## K₂SrSiSe₄ [I-42m]
ML-r2SCAN+rVV10 results
shear modulus: 15.5 GPa

## YNbTi₆ [P4/mmm]
ML-r2SCAN results
bare plasma frequency ωpl: 2.76 eV

## CdZn3S4 [P-43m]
ML-r2SCAN+rVV10 results
E_form: -0.91 eV/atom

## LaCuSn [P6₃mc], (10-12) slab
ML-RPBE results
ΔE_CO* (RPBE): -1.27 eV

## Zn₂GaCu₉Pt₅ [P6₃/mmc]
ML-r2SCAN results
compression modulus: 182 GPa

## (Ag,Rb)Ox-inserted amorphous SiO₂/HfO₂ (inserted cations: 75% Ag, 25% Rb)
ML-r2SCAN results
remark: a learned potential made the glass; this method failed a lab check; the HfO2 is largely crystalline
gate threshold voltage shift: -1.287 V

## ZrScIn [Pnma], (001) surface
ML-RPBE results
H adsorption energy (RPBE): -0.86 eV

## Fdd2 PdF4(010) on C2/m Lu2Si2O7(110)
ML-r2SCAN+rVV10 results
remark: this method failed a lab check
W_sep: 1.16 J/m2

## MgZnTe2 [P-4m2], Li on Zn's site
ML-r2SCAN+rVV10 with HSE06 band edges results
remark: further charges may be stable
transition level ε(0/−) measured from the VBM: 0.23 eV

## K₂LaNpTe₄ [P2/m], (101) slab, from the bulk band edges
ML-r2SCAN results
ionization potential (IP): 4.13 eV

## Hg0.6875Zn0.1875Cd0.125Te/MgTe on ZnTe(001)
ML-HSE06 + SOC results
remark: this method failed a lab check
band offset CBM(MgTe) − CBM(Hg₀.₆₈₇₅Zn₀.₁₈₇₅Cd₀.₁₂₅Te): 1.53 eV

## SrTcO₄I [C2/m]
ML-r2SCAN results
predicted Eg: 1.13 eV

## Fm-3m Al(111) on R-3m PtCoO2(0001), fit 4
ML-r2SCAN+rVV10 results
remark: this method failed a lab check
W_sep: 6.54 J/m2

## Tm₃Cu₆Sn₅ [Immm], (011) slab
ML-RPBE results
H adsorption energy (RPBE): -0.17 eV

## SrYCuSi₃ [Fmmm]
ML-r2SCAN results
bare plasma frequency ωpl: 3.22 eV

## Li₄Au₂SbAsS₈ [P-4], gold vacancy
an ML model of the study of a defect (r2SCAN, against HSE06's band edges) results
remark: further charges may be stable
energy of formation of the defect with the Fermi energy at the gap centre, in the growth limit that favours it: 0.65 eV